ML-r2SCAN gives BaSrYBiO6 (P222) an optical permittivity ε_opt of 4.26.

ML-r2SCAN gives Ba5Be2CdGa2Se11 (C2/c) a clamped-ion permittivity ε∞ computed with the r2SCAN functional of 5.81.

ML-HSE06 gives C16H13FN2O6 (P2_1) an optical permittivity ε_opt of 2.77.

ML-r2SCAN predicts that Zn5TeSe3S (P3m1) has a clamped-ion permittivity ε∞ computed with the r2SCAN functional of 6.48.

ML-HSE06 predicts that potassium iodate (R3m) has an optical permittivity ε_opt of 3.16.

ML-r2SCAN predicts that Au2InGaS4 (I-42m) has an optical permittivity ε_opt of 8.3.

ML-r2SCAN predicts that AcYSCl4 (R-3m) has an optical permittivity ε_opt of 3.38.

ML-r2SCAN gives CuAlB14 (Imma) an optical permittivity ε_opt of 10.7.